These calculated values have been blurred a little, so none is exact

* GaN (gallium nitride), Fe_Ga–C_Ga center: approximate hybrid DFT (HSE06) binding energy (positive if they attract) (Fermi level at the conduction band's bottom) 0.95 eV
* baddeleyite (zirconia), Ti_Zr–C_O center: approximate hybrid DFT (HSE06) (remark: some electrons of C_O–Ti_Zr(-3) may be the host's own) binding energy (positive if they attract) (C_O(-2) + Ti_Zr(-1) → C_O–Ti_Zr(-3)) -0.82 eV